Rough figures, taken from calculations and perturbed at random

HfO2 (space group Pca21), -5 state of the Y_Hf-V_Hf pair, polar orthorhombic | approximate r2SCAN (remark: The r2SCAN search in the smaller supercell gave a path whose top lies 0.7 eV above this path's highest saddle in that same cell; The guest and the vacancy have formal charges of one sign, so they may repel, and be kept together only by the definition) | migration barrier (along [0 0 1]): 2.25 eV
α-quartz SiO2 (space group P3221), Mg_Si-Li_i complex | approximate HSE06 (remark: the host may rearrange around Mg_Si–Li_i(+2); the host may rearrange around Mg_Si(+1); a lower state of Mg_Si(+1) may be missing) | binding energy for Mg_Si(+1) + Li_i(+1) → Mg_Si–Li_i(+2): -0.59 eV
germanium, V_Ge-Li_i complex | approximate HSE06 (remark: the atom fills the vacancy) | -2/-3 thermodynamic level (from VBM): 0.76 eV
BN (space group P63/mmc), +2 state of Mn atom at an interstitial site, hexagonal, unpaired electrons: 5 | approximate r2SCAN | migration enthalpy (within the (0 0 1) plane): 0.62 eV
4H-SiC, Ge on Si's site next to Ge on Si's site | approximate HSE06 | binding energy (positive if they attract) (Ge_Si(0) + Ge_Si(0) → Ge_Si–Ge_Si(0)): -0.4 eV
InGaAs2 (space group P-4m2), diffusing Ni interstitials [0], ordered zinc-blende | approximate r2SCAN | hopping barrier for long-range diffusion (in all three dimensions): 0.3 eV
TiN, P(N) diffusing via V(N), rock-salt | approximate r2SCAN | hopping barrier for long-range diffusion (in all three dimensions): 3.42 eV
β-Si3N4 (space group P63/m), Hf in place of one Si atom beside Hf on the Si site | approximate HSE06 | equilibrium binding energy at the valence band's top: 0.32 eV